Estimated by a model fitted to DFT

| compound | functional | remark | result |
|---|---|---|---|
| P-3m1 Ta2C(01-11) on P63/mmc Mg(10-10) | ML-estimated r²SCAN+rVV10 | - | interface separation energy 2.59 J/m² |
| magnesium (0001)/magnesium aluminate (001) interface | ML-estimated r²SCAN+rVV10 | this method failed a lab check: a work of adhesion's change between two substrates | work of interfacial separation per unit area 0.35 J/m² |
| film of thorium monotelluride (110) on zinc germanium phosphide (110) | ML-estimated r²SCAN+rVV10 | this method failed a lab check: work of separation | interface separation energy 1.93 J/m² |
| rhodium (111)/zinc fluoride (110) interface | ML-estimated r²SCAN+rVV10 | this method failed a lab check: a work of adhesion's change between two substrates | work of interfacial separation per unit area 0.77 J/m² |
| film of lutetium (10-11) on Hf3Si2 (100) | ML-estimated r²SCAN+rVV10 | - | interface separation energy 3.3 J/m² |
| film of YIr2 (110) on zirconium silicon selenide (001) | ML-estimated r²SCAN+rVV10 | - | interface separation energy 1.79 J/m² |
| film of CoGa (111) on MgPd (111) | ML-estimated r²SCAN+rVV10 | - | interface separation energy 3.12 J/m² |
| iridium (111)/strontium molybdate (001) interface | ML-estimated r²SCAN+rVV10 | this method failed a lab check: a work of adhesion's change between two substrates | work of interfacial separation per unit area 0.83 J/m² |